# Estimates from a network trained on simulations for materials that may not exist

Task: estimate the ML-r²SCAN+rVV10 result for Sb₄Te₃S₃ [P2₁/c] (T = 300 K).
Answer: phonon thermal conductivity of the isotopically pure crystal 0.88 W/m·K

Q: What does ML-r²SCAN+rVV10 give for RbIn2BiO5F5 [Pnma] (remark: without LO-TO splitting)?
A: The highest phonon wavenumber at q = 0 (without LO–TO splitting) is 1200 cm⁻¹.

Task: estimate the ML-r²SCAN+U+rVV10 result for CaTi2Si4O12 [P-1].
Answer: shear modulus 59 GPa

Task: estimate the ML-r2SCAN result for the (121) surface of AgSnTeS4 [Imma].
Answer: surface energy per unit area 0.19 J/m2